# Output of a DFT surrogate for materials that may not exist (not first-principles results)

Compound  Space group  Theory  Spin polarisation of current [%]
Ag1 Ir4  I4/mmm  ML-r2SCAN  6